Please note that all values here are machine-learned estimates of the indicated method's results, not actual calculations or measurements. Some random noise has been added.

[ML-predicted HSE06] The neutral-pair binding energy (positive when the pair is more stable than its separate neutral parts) for a defect pair in Si3N4 (P63/m) with the Fe-on-Si substitution next to one Cr atom in an interstitial position is about 5.4 eV.
This section concerns an extra Na atom between lattice sites at the interface that Si(001) forms with Bi (remark: an idealized interface), whose bulk-to-interface segregation energy in ML-predicted r2SCAN is -2.43 eV.
Based on ML-predicted HSE06, the defect-pair binding energy for bulk hexagonal BN with the Ti interstitial sitting right next to Sn at a site normally held by B (remark: all defects neutral) is estimated at 2.8 eV.
The entry for Sn substituting for Ge at the buried interface of Nb5Si3-covered Ge(111) (remark: an idealized interface) records the ML-predicted r2SCAN best-site segregation energy as -0.6 eV.
We consider the nearest-neighbour configuration of F on the Ge sublattice and one Sc atom in place of a host Si atom in SiGe, for which the ML-predicted HSE06 pair binding energy (energy of the isolated neutral defects minus that of the neutral pair) is about 3.6 eV.
In this work, the binding energy (drop in energy from two distant neutral defects to one neutral pair) for substitutional H on the C site as a nearest neighbour of an interstitial Pt atom in 3C-SiC at the ML-predicted HSE06 level is 6.3 eV.
Within ML-predicted r2SCAN, the segregation energy per dopant atom for the Hf4CuSi4/Si(110) interface with N at a site normally held by Si (remark: an idealized interface) comes to -3.0 eV.
The value we adopt for the ML-predicted r2SCAN+rVV10 separation energy per unit area (after relaxation, impurity kept on the side that minimizes the energy) of the Ni(111)/rutile-type RuO2(100) stack with 1.8e14 N atoms per square centimetre between the layers (remark: this method has passed no lab check, and failed one on pairs that react) is about 2.5 J/m2.
Question: For a complex of substitutional Sn on the In site and one Au atom in an interstitial position at nearest-neighbour separation in InGaZnO4 (P2/m) (remark: all defects neutral), what is the defect-defect binding energy in ML-predicted HSE06? Answer: 0.7 eV.
The ML-predicted r2SCAN prediction for the relaxed work of separation (cost per unit area of detaching the film, with the impurity on the more favourable face) of the Re(0001)/rock salt-type TiC(110) stack with Al at 0.60 monolayer coverage between the layers (remark: not checked against measurements) is 3.3 J/m².
Note that the ML-predicted r2SCAN+rVV10 interfacial work of separation for Al(001) bonded to B-ended aluminium diboride-type AlB2(0001) with O at an areal density of 3.2 nm^-2 in between (remark: this method has passed no lab check, and failed one on pairs that react) is 2.79 J/m2.
